Rough figures, taken from calculations and perturbed at random

Task: estimate the approximate hybrid DFT (HSE06) result for a defect pair of a F atom occupying an O lattice site and a Ti atom occupying a Hf lattice site in monoclinic HfO2.
Answer: E_bind (energy cost of separating the pair) for (F_O-Ti_Hf) (q = +1) formed from F_O (q = +1) + Ti_Hf (q = 0) 0.04 eV

Q: What does approximate DFT (r2SCAN) give for V_Al-mediated Sn_Al diffusion in AlN in P6_3mc (wurtzite, q=-2)?
A: The migration energy in the (0 0 1) plane is 2.54 eV.

Q: What does approximate hybrid DFT (HSE06) give for a defect pair of an Al atom occupying a Si lattice site and an Al atom occupying a Si lattice site in 3C-SiC in F-43m?
A: The E_bind (energy cost of separating the pair) for (Al_Si-Al_Si) (q = -2) formed from Al_Si (q = -1) + Al_Si (q = -1) is -0.45 eV.

Task: estimate the approximate hybrid DFT (HSE06) result for a defect pair of a Cl atom occupying an O lattice site and a La atom occupying an Al lattice site in sapphire (Al2O3).
Answer: E_bind (energy cost of separating the pair) for (Cl_O-La_Al) (q = +2) formed from Cl_O (q = +1) + La_Al (q = +1) 0.2 eV

Q: What does approximate hybrid DFT (HSE06) give for a defect pair of a S atom occupying a N lattice site and a vacancy on the N sublattice in wurtzite GaN?
A: The E_bind (energy cost of separating the pair) for (S_N-V_N) (q = 0) formed from S_N (q = +1) + V_N (q = -1) is 1.29 eV.

Task: estimate the approximate DFT (r2SCAN) result for diffusion of interstitial Ca in SiGe in F-43m (ordered zinc-blende, q=+2).
Answer: migration barrier in all three dimensions 1.55 eV

Task: estimate the approximate hybrid DFT (HSE06) result for a defect pair of C at a substitutional site and Li at an interstitial site in Ge-I.
Answer: E_bind (energy cost of separating the pair) for (C_Ge-Li_i) (q = +1) formed from C_Ge (q = 0) + Li_i (q = +1) -0.05 eV

Q: What does approximate DFT (r2SCAN) give for diffusion of interstitial Cl in Y3Al5O12 in Ia-3d (garnet, q=+1)?
A: The migration barrier in all three dimensions is 0.85 eV.

Task: estimate the approximate hybrid DFT (HSE06) result for F on O's site next to a vacancy of O in alpha-quartz GeO2 in P3121.
Answer: E_bind (energy cost of separating the pair) for (F_O-V_O) (q = -1) formed from F_O (q = -1) + V_O (q = 0) 0.68 eV

Q: What does approximate DFT (r2SCAN) give for diffusion of interstitial Sn in MgO in Fm-3m (rock-salt, q=+2)?
A: The migration barrier in all three dimensions is 1.96 eV.

Task: estimate the approximate hybrid DFT (HSE06) result for a defect pair of a Zr atom occupying an In lattice site and a native O interstitial in cubic In2O3.
Answer: E_bind (energy cost of separating the pair) for (Zr_In-O_i) (q = -1) formed from Zr_In (q = +1) + O_i (q = -2) 1.36 eV

Task: estimate the approximate hybrid DFT (HSE06) result for P on Se's site next to a vacancy of Se in 2H-WSe2 in P63/mmc (remark: at or just beyond a band edge in HSE06).
Answer: (+1/0) donor level above the valence band -0.24 eV

Task: estimate the approximate hybrid DFT (HSE06) result for a defect pair of As at a substitutional site and Sb at a substitutional site in diamond cubic Si.
Answer: E_bind (energy cost of separating the pair) for (As_Si-Sb_Si) (q = +2) formed from As_Si (q = +1) + Sb_Si (q = +1) -0.92 eV

Task: estimate the approximate DFT (r2SCAN) result for V_Ti-mediated Mg_Ti diffusion in TiO2 in P4_2/mnm (rutile, q=-6) (remark: 1 of the search's elastic bands or relaxations gave no result, which could hide a lower path; The guest and the vacancy have formal charges of one sign, so they may repel, and be kept together only by the definition).
Answer: migration barrier in all three dimensions 1.51 eV

Task: estimate the approximate hybrid DFT (HSE06) result for a defect pair of As on the Ga site and Ga on the As site in zinc-blende GaAs.
Answer: E_bind (energy cost of separating the pair) for Fermi level in the middle of the gap 2.24 eV

Q: What does approximate hybrid DFT (HSE06) give for a defect pair of a W atom occupying a Hf lattice site and a vacancy on the Hf sublattice in HfZrO4 in Pc (ordered alloy structure) (remark: W_Hf–v_Hf can rearrange into a lower defect; v_Hf can rearrange into a lower defect; a level of W_Hf–v_Hf may be missing)?
A: The E_bind (energy cost of separating the pair) for (W_Hf-V_Hf) (q = -3) formed from W_Hf (q = +1) + V_Hf (q = -4) is 1.08 eV.

Q: What does approximate DFT (r2SCAN) give for diffusion of interstitial Hf in Si2N2O in Cmc2_1 (orthorhombic, q=+2, unpaired electrons: 2)?
A: The migration barrier E_m in the [0 0 1] direction is 0.84 eV.

Task: estimate the approximate hybrid DFT (HSE06) result for a defect pair of a Ca atom occupying an Y lattice site and a Ge atom occupying an Y lattice site in bixbyite Y2O3.
Answer: E_bind (energy cost of separating the pair) for (Ca_Y-Ge_Y) (q = 0) formed from Ca_Y (q = -1) + Ge_Y (q = +1) 0.46 eV

Q: What does approximate hybrid DFT (HSE06) give for a defect pair of a Se atom occupying a S lattice site and a W atom occupying a Mo lattice site in 2H-MoS2?
A: The E_bind (energy cost of separating the pair) for (Se_S-W_Mo) (q = 0) formed from Se_S (q = 0) + W_Mo (q = 0) is -0.08 eV.

Task: estimate the approximate DFT (r2SCAN) result for V_Ga-mediated Al_Ga diffusion in GaP in F-43m (zinc-blende, q=-3).
Answer: migration barrier in all three dimensions 2.17 eV

Q: What does approximate hybrid DFT (HSE06) give for Ru migration by the interstitial mechanism in BN in P63/mmc (hexagonal, charge +2)?
A: The migration energy in the (0 0 1) plane is 2.55 eV.

Q: What does approximate hybrid DFT (HSE06) give for V_P-mediated Se_P diffusion in InP in F-43m (zinc-blende, q=+2) (remark: The guest and the vacancy have formal charges of one sign, so they may repel, and be kept together only by the definition)?
A: The migration barrier in all three dimensions is 2.05 eV.

Task: estimate the approximate hybrid DFT (HSE06) result for diffusion of interstitial Br in La2O3 in P-3m1 (hexagonal, q=-1).
Answer: migration energy in the (0 0 1) plane 0.91 eV

Q: What does approximate hybrid DFT (HSE06) give for a defect pair of a Ge atom occupying a Si lattice site and a native O interstitial in alpha-quartz SiO2?
A: The E_bind (energy cost of separating the pair) for (Ge_Si-O_i) (q = -1) formed from Ge_Si (q = 0) + O_i (q = -1) is 0.06 eV.